Compound & Space group & Method & 650 nm reflectance [%] \\
\hline
Ag6Sn & R-3m, no. 166 & ML-r2SCAN & 74.1 \\
ZnPtCr2 & Cmcm & ML-r2SCAN & 54.4 \\
Nb3Zn3Ge & Fd-3m & ML-r2SCAN & 53.3 \\
V2Ni3Pd2 & C2/m, no. 12 & ML-r2SCAN & 65.7 \\
ZrTa4V5 & P4/mmm & ML-r2SCAN & 53.3 \\
Ta3Ru4Al & P4/mmm, no. 123 & ML-r2SCAN & 50.3 \\
Zn9Ga2Cu & Immm & ML-r2SCAN & 83.7 \\
RuPtPd & P3m1, no. 156 & ML-r2SCAN & 78.9 \\